amorphous Hf82Sc18 oxide by ML-r²SCAN+rVV10 (remark: a learned potential made the glass) => per-atom formation energy -3.75 eV per atom
amorphous Ti22Mo35Fe28Si15 by ML-r2SCAN (remark: a learned potential made the glass) => per-atom formation energy -0.04 eV per atom
a-Ta<sub>21.8</sub>Al<sub>6.5</sub>Zr<sub>2.5</sub>O<sub>69.2</sub> by ML-r²SCAN+rVV10 (remark: a learned potential made the glass) => per-atom formation energy -3.10 eV per atom
a-Si<sub>31</sub>Ge<sub>2.3</sub>O<sub>66.7</sub> by ML-r²SCAN+rVV10 (remark: a learned potential made the glass) => per-atom formation energy -2.88 eV per atom
a-Al–B–La–O–N (22.8 at.% Al, 14.9 at.% B, 8.8 at.% La, 21.4 at.% O and 32.1 at.% N) by ML-r²SCAN+rVV10 (remark: a learned potential made the glass) => per-atom formation energy -2.02 eV per atom
a-InTe (atomic ratio In:Te = 45:55) by ML-r²SCAN+rVV10 (remark: a learned potential made the glass) => per-atom formation energy -0.32 eV per atom
a-Ti<sub>22.2</sub>Mg<sub>16.7</sub>O<sub>61.1</sub> by ML-r²SCAN+rVV10 (remark: a learned potential made the glass) => per-atom formation energy -3.21 eV per atom
amorphous Si59Co26P15 oxide by ML-r²SCAN+rVV10 (remark: a learned potential made the glass) => per-atom formation energy -2.65 eV per atom
a-Si<sub>28.3</sub>Sr<sub>7.5</sub>O<sub>64.2</sub> by ML-r²SCAN+rVV10 (remark: a learned potential made the glass) => per-atom formation energy -3.06 eV per atom
a-Al<sub>30.8</sub>In<sub>9.2</sub>O<sub>60</sub> by ML-r²SCAN+rVV10 (remark: a learned potential made the glass) => per-atom formation energy -2.86 eV per atom
amorphous Al15Sb19Si9Te57 by ML-r²SCAN+rVV10 (remark: a learned potential made the glass) => per-atom formation energy -0.13 eV per atom
amorphous Hf64Te36 oxide by ML-r²SCAN+rVV10 (remark: a learned potential made the glass) => per-atom formation energy -2.77 eV per atom
amorphous Al55N35Hf10 oxynitride with 48% N by ML-r²SCAN+rVV10 (remark: a learned potential made the glass) => per-atom formation energy -1.95 eV per atom
a-Ta<sub>16.6</sub>Nb<sub>9</sub>Hf<sub>3.5</sub>O<sub>70.9</sub> by ML-r²SCAN+rVV10 (remark: a learned potential made the glass) => per-atom formation energy -3.04 eV per atom
a-SiCOH (atomic ratio Si:C:O:H = 11:69:7:13, ρ = 3.004 g/cm³) by ML-r²SCAN+rVV10 (remark: a learned potential made the glass) => per-atom formation energy 0.22 eV per atom
amorphous FeTiSc alloy (atomic ratio Fe:Ti:Sc = 72:19:9) by ML-r2SCAN (remark: a learned potential made the glass) => per-atom formation energy 0.04 eV per atom
a-Te<sub>13.1</sub>Bi<sub>13.1</sub>In<sub>11.2</sub>O<sub>62.6</sub> by ML-r²SCAN+rVV10 (remark: a learned potential made the glass) => per-atom formation energy -1.42 eV per atom
a-SiTeSe (atomic ratio Si:Te:Se = 58:31:11) by ML-r²SCAN+rVV10 (remark: a learned potential made the glass) => per-atom formation energy 0.03 eV per atom
a-Si–Al–Ge–O–N (28.6 at.% Si, 11.6 at.% Al, 1.2 at.% Ge, 21.7 at.% O and 36.9 at.% N) by ML-r²SCAN+rVV10 (remark: a learned potential made the glass) => per-atom formation energy -1.74 eV per atom
amorphous La62Sr38 oxide by ML-r²SCAN+rVV10 (remark: a learned potential made the glass) => per-atom formation energy -3.37 eV per atom
melt-quenched amorphous Si₀.₉₄Ta₀.₀₃Ba₀.₀₃O₁.₉₈₅ by ML-r²SCAN+rVV10 (remark: a learned potential made the glass) => per-atom formation energy -3.00 eV per atom
amorphous Fe75B18Zr7 by ML-r2SCAN (remark: a learned potential made the glass) => per-atom formation energy 0.01 eV per atom
amorphous Al69La31 oxide by ML-r²SCAN+rVV10 (remark: a learned potential made the glass) => per-atom formation energy -3.42 eV per atom
a-Si<sub>20.9</sub>Zn<sub>14.1</sub>Zr<sub>3</sub>O<sub>62</sub> by ML-r²SCAN+rVV10 (remark: a learned potential made the glass) => per-atom formation energy -2.62 eV per atom
a-Si–Zr–O–N (26 at.% Si, 8.7 at.% Zr, 57.5 at.% O and 7.8 at.% N) by ML-r²SCAN+rVV10 (remark: a learned potential made the glass) => per-atom formation energy -2.84 eV per atom
a-Pb<sub>18.3</sub>Al<sub>12.9</sub>Hf<sub>10.4</sub>O<sub>58.4</sub> by ML-r²SCAN+rVV10 (remark: a learned potential made the glass) => per-atom formation energy -2.63 eV per atom
amorphous Ti44Sr24Mg16Hf16 oxide by ML-r²SCAN+rVV10 (remark: a learned potential made the glass) => per-atom formation energy -3.39 eV per atom
a-Al<sub>22.4</sub>B<sub>17.6</sub>O<sub>60</sub> by ML-r²SCAN+rVV10 (remark: a learned potential made the glass) => per-atom formation energy -2.90 eV per atom
a-GeSiTeS (atomic ratio Ge:Si:Te:S = 39:33:16:12) by ML-r²SCAN+rVV10 (remark: a learned potential made the glass) => per-atom formation energy 0.04 eV per atom
a-In<sub>21.7</sub>Zn<sub>14.2</sub>Hf<sub>4.2</sub>Sn<sub>1.7</sub>O<sub>58.3</sub> by ML-r²SCAN+rVV10 (remark: a learned potential made the glass) => per-atom formation energy -1.95 eV per atom
amorphous B44Ca28Co28 oxide by ML-r²SCAN+rVV10 (remark: a learned potential made the glass) => per-atom formation energy -2.58 eV per atom
amorphous Mg49Si43La8 oxynitride with 54% N by ML-r²SCAN+rVV10 (remark: a learned potential made the glass) => per-atom formation energy -2.03 eV per atom